# Predictions of a model fitted to DFT

We ran ML-r2SCAN+rVV10 on a-Si₀.₇₃H₀.₂₇ (ρ = 2.129 g/cm³) (remark: a learned potential made the glass) and found that its elastic modulus is 84 GPa.

When amorphous Ta₂O₅/Nb₂O₅-doped SnO₂ (8.4 mol% Ta₂O₅ and 3.9 mol% Nb₂O₅) is calculated with ML-r2SCAN+rVV10 (remark: a learned potential made the glass), the elastic modulus is 119 GPa.